Estimates for ideal, clean interfaces

Calculations on Pd₂Ge(11-21) (P-62m) grown on TaO₂(100) (P4₂/mnm) with surrogate r2SCAN+rVV10 yield a work of separation of 1.11 J/m².
With surrogate r2SCAN+rVV10, we obtain for ZrSi(111) (Cmcm) grown on HfSe₂(0001) (P-3m1) (remark: this method failed a lab check: work of separation) a work of separation of 0.68 J/m².
Calculations on Ba(110) on a SnO₂(110) substrate with surrogate r2SCAN+rVV10 (remark: this method failed a lab check: a work of adhesion's change between two substrates) yield a work of separation of 2.44 J/m².
With surrogate r2SCAN+rVV10, we obtain for TmIn₃(100) (Pm-3m) grown on MgBr₂(0001) (P-3m1) (remark: this method failed a lab check: work of separation) a work of separation of 0.35 J/m².
With surrogate r2SCAN+rVV10, we obtain for ThNi₂(10-11) (P6/mmm) grown on TiN(100) (Fm-3m) a work of separation of 1.9 J/m².
With surrogate r2SCAN+rVV10, we obtain for TiAlN₂(001) (P4/mmm) [rock salt (100)] grown on NiB(110) (Cmcm) a work of separation of 3.12 J/m².
Calculations on Fm-3m TaC(100) on Pnma Ru2Si(001) with surrogate r2SCAN+rVV10 yield a work of separation of 2.87 J/m².
Calculations on AlInAs₂(100) (P-4m2) [zincblende (110)] grown on InSb(110) (F-43m) with surrogate r2SCAN+rVV10 yield a work of separation of 0.63 J/m².